Estimated by a model fitted to DFT

[ML-predicted r2SCAN+rVV10] R-3m RbTmO2(0001) on Fm-3m Rb2Se(111): work of separation = 0.5 J/m²
[ML-predicted r2SCAN+rVV10] MoO2(10-1) [P2_1/c]/ZrO2(110) [Fm-3m] interface (remark: this method failed a lab check: work of separation): work of separation = 1.2 J/m²